Task: estimate the ML-r²SCAN+U and HSE06 result for Co4Fe2O9 [P-1, triclinic].
Answer: ε_inf 6.38

Task: estimate the ML-r2SCAN meta-GGA result for the (01-15) surface of ZnThN2 [R-3m].
Answer: ionization energy 3.76 eV

Q: What does ML-r2SCAN meta-GGA give for LaYSb2C4 [Cmmm, orthorhombic]?
A: The Drude plasma energy ħΩ_p is 3.86 eV.

Q: What does ML-r2SCAN meta-GGA give for TiMn3Ru12 [P4/mmm, tetragonal]?
A: The Drude plasma energy ħΩ_p is 4.23 eV.

Q: What does ML-r2SCAN meta-GGA give for amorphous SiO2/HfO2 with a mixed-oxide dipole layer (75% V, 25% Ho) (remark: a learned potential made the glass; this method failed a lab check; the HfO2 is largely crystalline)?
A: The shift in threshold voltage is -0.195 V.

Q: What does ML-r2SCAN meta-GGA give for Li4Y2SbAsF16 [Iba2, orthorhombic]?
A: The m_h is 9.9 m0.

Task: estimate the ML-r2SCAN meta-GGA result for the (10-14) surface of ZrCdSn [P63/mmc].
Answer: E_surf 0.81 J/m2

Q: What does ML-r2SCAN meta-GGA give for amorphous Cu48In26Sn26 oxide (remark: a learned potential made the glass)?
A: The ε(0) is 15.1.

Q: What does ML-HSE06 hybrid DFT give for C_{N} in beta-strontium imide (remark: further charges may be stable)?
A: The trap level E_t − E_v (-/0) is 1.60 eV.

Task: estimate the ML-r2SCAN meta-GGA result for a (100) slab of Ca3SrGe2 [P2_1/m, monoclinic].
Answer: ionization energy 2.28 eV

Task: estimate the ML-r²SCAN+rVV10 with HSE06 band edges result for Li_{Hg} in Hg2BeTe3 [Cmc2_1, orthorhombic] (remark: further charges may be stable).
Answer: trap level E_t − E_v (-/0) 0.00 eV

Task: estimate the ML-r2SCAN meta-GGA result for CoSbSe [Cmm2, orthorhombic].
Answer: bulk modulus B 108 GPa

Q: What does ML-r2SCAN meta-GGA give for a (001) slab of dicalcium germanide [Pnma, orthorhombic]?
A: The E_surf is 0.76 J/m2.

Task: estimate the ML-r2SCAN meta-GGA result for ZrTi2Co [Cmcm, orthorhombic].
Answer: G 40.2 GPa

Task: estimate the ML-HSE06 hybrid DFT result for a (11-20) slab of Cd5OS4 [R3m, rhombohedral] (from the bulk band edges).
Answer: ionization energy 6.65 eV

Q: What does ML-r2SCAN meta-GGA give for a (100) slab of cuprous selenide [Pn-3m, cubic] (from the bulk band edges)?
A: The ionization energy is 5.14 eV.

Q: What does ML-r2SCAN meta-GGA give for non-crystalline silicon titanium oxynitride (Si0.83Ti0.17O0.348N1.101) (remark: a learned potential made the glass)?
A: The ε(0) is 9.9.

Q: What does ML-r²SCAN with HSE06 band edges give for a Ti2N/3C-SiC(110) stack (remark: this method failed a lab check)?
A: The Schottky barrier Φ_n is 0.49 eV.

Task: estimate the ML-r2SCAN meta-GGA result for amorphous SiO2/HfO2 with a mixed-oxide dipole layer (75% Ag, 25% W) (remark: a learned potential made the glass; this method failed a lab check; the HfO2 is largely crystalline).
Answer: shift in threshold voltage -0.866 V

Task: estimate the ML-r2SCAN meta-GGA result for PaFeAl [C2/m, monoclinic].
Answer: Drude plasma energy ħΩ_p 2.56 eV

Task: estimate the ML-r²SCAN+rVV10 result for non-crystalline Se0.53Ge0.35Te0.12 (remark: a learned potential made the glass).
Answer: Young's modulus E 18.7 GPa

Q: What does ML-r²SCAN+rVV10 give for amorphous Si83B17 oxynitride with 20% N (remark: a learned potential made the glass)?
A: The dens. is 2.30 g/cm³.

Task: estimate the ML-r2SCAN meta-GGA result for a (111) slab of Sc2Ti3Ge4 [Pnma, orthorhombic].
Answer: work function Φ 3.95 eV

Q: What does ML-HSE06 hybrid DFT give for Sb_{Ge} in CaGeSiO5 [C2/c, monoclinic] (remark: further charges may be stable)?
A: The trap level E_t − E_v (0/+) is 4.65 eV.

Q: What does ML-r²SCAN and r²SCAN+rVV10 give for Sc3AsSe6 [P-1, triclinic]?
A: The static dielectric constant κ is 20.7.

Q: What does ML-r2SCAN meta-GGA give for YCoGa2 [Cmcm, orthorhombic]?
A: The estimated bandgap is 0.00 eV.

Q: What does an ML model of a learned potential give for amorphous Al51Si49 oxynitride with 14% N?
A: The dens. is 2.66 g/cm³.

Task: estimate the ML-r2SCAN meta-GGA result for Ru2Ta3O10 [Cm, monoclinic].
Answer: enthalpy of formation -2.41 eV/atom

Q: What does ML-HSE06 + spin-orbit coupling give for the junction between Al0.625Ge0.375 and Al0.375Ga0.625As0.9375Sb0.0625 on In0.25Ga0.75As(110) (remark: this method failed a lab check)?
A: The band offset CBM(Al0.375Ga0.625As0.9375Sb0.0625) − CBM(Al0.625Ge0.375) is -0.03 eV.

Task: estimate the ML-HSE06 hybrid DFT result for NaLi2Np3Se6 [C2/m].
Answer: estimated bandgap 1.20 eV

Task: estimate the ML-HSE06 + spin-orbit coupling result for Si0.125Ge0.875/Si0.75Ge0.25 on AlAs0.9375P0.0625(001) (remark: this method failed a lab check).
Answer: band offset VBM(Si0.125Ge0.875) − VBM(Si0.75Ge0.25) 0.39 eV

Q: What does ML-r2SCAN meta-GGA give for InGa4N5 [I-4]?
A: The estimated bandgap is 1.53 eV.